baddeleyite-type HfO₂ (1̄11) with a TiAl (101) overlayer was studied in ML-r2SCAN+rVV10 with HSE06 band edges, where its n-type barrier height equals 1.6 eV. Ag(111) on GaN(11−20) (wurtzite structure) was studied in ML-r2SCAN+rVV10 with HSE06 band edges, where its n-type barrier height equals 1.3 eV. LiF (001) with a CuPd (110) overlayer was studied in ML-r2SCAN+rVV10 with HSE06 band edges, where its n-type barrier height equals 6.4 eV. Within ML-r2SCAN+rVV10 with HSE06 band edges, Be(0001) on Nb2O5(111) (B-type pentoxide structure) is found to have an n-type barrier height of 0.5 eV. Ti-terminated PbTiO₃ (100) with a CoAl (110) overlayer was studied in ML-r2SCAN+rVV10 with HSE06 band edges, where its n-type barrier height equals 0.6 eV. Within ML-r2SCAN+rVV10 with HSE06 band edges, Fe(110) on Si3N4(0001) (α-silicon nitride structure) is found to have an n-type barrier height of 3.7 eV. corundum-type Ga₂O₃ (0001) with an AgMg (110) overlayer was studied in ML-r2SCAN+rVV10 with HSE06 band edges, where its n-type barrier height equals 0.6 eV. ZnO (101̄0) with a Ta (110) overlayer was studied in ML-r2SCAN+rVV10 with HSE06 band edges, where its n-type barrier height equals -0.3 eV. KCl (110) with an Au (001) overlayer was studied in ML-r2SCAN+rVV10 with HSE06 band edges, where its n-type barrier height equals 3.4 eV. Within ML-r2SCAN+rVV10 with HSE06 band edges, Re(0001) on SnO2(110) (rutile structure) is found to have an n-type barrier height of -0.1 eV. Within ML-r2SCAN+rVV10 with HSE06 band edges, ZnGa₂O₄ (001) with an Ag (001) overlayer is found to have an n-type barrier height of 1.0 eV. Within ML-r2SCAN+rVV10 with HSE06 band edges, Ir(001) on LiNbO3(11−20) (lithium niobate structure) is found to have an n-type barrier height of 1.5 eV. Within ML-r2SCAN+rVV10 with HSE06 band edges, LiCl (110) with a Pt₃Sn (111) overlayer is found to have an n-type barrier height of 4.5 eV. YF₃ (111) with a NiAl (110) overlayer was studied in ML-r2SCAN+rVV10 with HSE06 band edges, where its n-type barrier height equals 3.7 eV. Y₂Si₂O₇ (110) with a Ni (001) overlayer was studied in ML-r2SCAN+rVV10 with HSE06 band edges, where its n-type barrier height equals 2.5 eV. Within ML-r2SCAN+rVV10 with HSE06 band edges, La₂SiO₅ (100) with a Cu₃Au (111) overlayer is found to have an n-type barrier height of 3.0 eV. Rh(111) on SiC(11−20) (4H structure) was studied in ML-r2SCAN+rVV10 with HSE06 band edges, where its n-type barrier height equals 1.8 eV. Within ML-r2SCAN+rVV10 with HSE06 band edges, YOF (0001) with a Fe (110) overlayer is found to have an n-type barrier height of 2.7 eV. Within ML-r2SCAN+rVV10 with HSE06 band edges, TiO2-terminated SrTiO₃ (001) with a Zn (0001) overlayer is found to have an n-type barrier height of 0.2 eV. LiF (001) with an Os (0001) overlayer was studied in ML-r2SCAN+rVV10 with HSE06 band edges, where its n-type barrier height equals 6.6 eV. Within ML-r2SCAN+rVV10 with HSE06 band edges, Al-terminated LiAlO₂ (101) with a Co (0001) overlayer is found to have an n-type barrier height of 3.2 eV. Li-terminated LiAlO₂ (101) with a Pb (111) overlayer was studied in ML-r2SCAN+rVV10 with HSE06 band edges, where its n-type barrier height equals 2.8 eV. PbWO₄ (101) with a Pt (111) overlayer was studied in ML-r2SCAN+rVV10 with HSE06 band edges, where its n-type barrier height equals 2.7 eV. SrMoO₄ (001) with a Bi (0001) overlayer was studied in ML-r2SCAN+rVV10 with HSE06 band edges, where its n-type barrier height equals 1.1 eV.